SbCrO3 (P2_1/c, monoclinic) by ML-HSE06 → estimated energy gap 2.97 eV
SnLa2Cl2 (R-3m, rhombohedral) by ML-HSE06 → estimated energy gap 0.57 eV
C13H13OP (Pc, monoclinic) by an ML model of an optimally tuned hybrid with spin-orbit coupling → estimated energy gap 6.04 eV
YLaS4 (P2_1, monoclinic) by ML-G0W0 with spin-orbit coupling → estimated energy gap 1.50 eV
Cs16Ag7Bi8IrCl48 (I4/m) by ML-HSEsol → estimated energy gap 2.02 eV
Li4EuSi2Se6 (C2) by ML-HSE06 → estimated energy gap 2.55 eV
Ir2MgK2I2O13 (P312, trigonal) by ML-HSE06 → estimated energy gap 2.25 eV
PbCaBr4 (C2/m, monoclinic) by ML-HSE06 → estimated energy gap 3.90 eV
Ge(CH5PO3N2)3(HPO3)(NH2)2 (P1, triclinic) by ML-HSE06+D3 → estimated energy gap 5.86 eV
AlCu4Se4 (I-42m, tetragonal) by ML-HSE06 → estimated energy gap 0.00 eV
Zn6Mg3Te9Se2 (Cmc2_1, orthorhombic) by ML-HSE06 → estimated energy gap 1.50 eV
Sr2Ag2NAs (P-6m2) by ML-HSE06 → estimated energy gap 0.39 eV
AgY2LiTe4 (Pmmn, orthorhombic) by ML-HSE06 → estimated energy gap 1.53 eV
SrMgTlRbO4 (R3c, rhombohedral) by ML-HSE06 → estimated energy gap 2.66 eV
IrMg2CaO6 (C2/c, monoclinic) by ML-HSE06 → estimated energy gap 1.95 eV
Si6H7N5O12 (Pca2_1, orthorhombic) by ML-HSE06 → estimated energy gap 6.21 eV